# Neural-network predictions (not first-principles results)

[ML-r2SCAN meta-GGA] LaAu3Ga7 (space group R-3c, no. 167): DOS(E_F) = 0.215 per eV per atom
[ML-r2SCAN+rVV10] Sn2Te3 (space group R-3m): DOS(E_F) = 0.470 per eV per atom